Re(0001) bonded to anti-CdI2-type Ta2C(01−12) was studied in ML-r2SCAN+rVV10 (remark: this method failed a lab check), where its ideal work of separation equals 4.3 J/m^2.
Si-Sc-Ta-O-N glass (cation ratio Si:Sc:Ta = 66:20:14, N/(N+O) = 0.25) was studied in ML-r²SCAN (remark: a learned potential made the glass), where its formation energy equals -2.5 eV atom⁻¹.
Within ML-r²SCAN, monoclinic Sr18MgTi8O36 (C2/m) is found to have an optical dielectric constant of 4.6.
SrPtSb-type BaPtAs was studied in ML-r²SCAN, where its formation energy per atom equals -1.1 eV atom⁻¹.
monoclinic Bi2Cr3Se8 (P2) was studied in ML-r2SCAN+U, where its estimated Eg equals 0.0 eV.
Within ML-r²SCAN, tetragonal MgNiO2 (P4/mmm) is found to have an average linear thermal expansivity at T = 300 K of 10 ppm/K.
orthorhombic KScF4 (Pmmn) was studied in ML-r²SCAN, where its modulus of rigidity (G) equals 22 GPa.
the cubic ZrO2(110)/tetragonal Mo5Ge3(110) interface was studied in ML-r2SCAN+rVV10 (remark: this method failed a lab check), where its ideal work of separation equals 2.0 J/m^2.
amorphous Ag93Mo7 at 2.229 g/cm³ was studied in ML-r2SCAN+rVV10 (remark: a learned potential made the glass), where its Young's modulus (Y) equals 69 GPa.
Si-Ca-O-N glass (cation ratio Si:Ca = 85:15, N/(N+O) = 0.5) was studied in ML-r²SCAN (remark: a learned potential made the glass), where its zero-frequency dielectric constant equals 8.
Within ML-r2SCAN+rVV10, amorphous Zn50Sn28Si15W7 oxide (remark: a learned potential made the glass) is found to have a Young's modulus (Y) of 96 GPa.
A (111) slab of cubic Sr2In2Se3 (I2_13) was studied in ML-r2SCAN+rVV10, where its γ_surf equals 0.5 J/m^2.
Within an ML model of the study of a defect (r2SCAN, against HSE06's band edges, with one trapped carrier's self-interaction removed), interstitial N in YAl7O12 (R-3) (remark: further charges may be stable) is found to have a mid-gap defect formation energy in the most favourable chemical-potential limit of 6.9 eV.
Within ML-r²SCAN, a (110) slab of tetragonal Lu5Ru8Pt5 (I4/m) is found to have a DFT-r2SCAN CO adsorption energy of -2.4 eV.
Within ML-r2SCAN+rVV10 with HSE06 band edges, a vacancy on the As sublattice (VAs) in monoclinic ordered Ba1.5Sr1.5SbAs0.5P0.5 (Pc) (remark: further charges may be stable) is found to have a donor level (+1/0) above Ev of 1.5 eV.
Nb on Ga's site in Ga5As3S3 (Pmm2) was studied in ML-r2SCAN with HSE06 band edges (remark: further charges may be stable), where its acceptor level (0/-1) above Ev equals 1.6 eV.